Estimates, from a fitted model

ML-estimated shear modulus [GPa]:
Ge0.8Sn0.2C1.017B0.015: 130
CaH$_{4}$SeO$_{6}$ (C2/c): 17
LaGaPd$_{4}$: 42
Nb$_{0.67}$Mo$_{1.33}$: 74
Ca$_{2}$BeSb$_{2}$: 27
CoCl (P4/mmm): 16
Tb$_{2}$Si$_{2}$Se$_{7}$ (P$\bar{1}$): 21
W$_{2}$AgC: 100
Ca$_{0.98}$Sr$_{0.02}$CO$_{3}$: 34
Tl$_{2}$Fe$_{4}$S$_{7}$: 14
Cu$_{5}$Ge$_{3}$ (I4/mcm): 46
Hf$_{0.95}$Ti$_{0.05}$C$_{0.967}$: 190
Sc2C9O12: 11
Hf$_{0.75}$Zr$_{0.25}$C$_{0.94}$: 180
Ti$_{6}$MnSiC$_{4}$ (P6$_{3}$/mmc): 130
SrPr$_{2}$Fe$_{2}$O$_{7}$: 73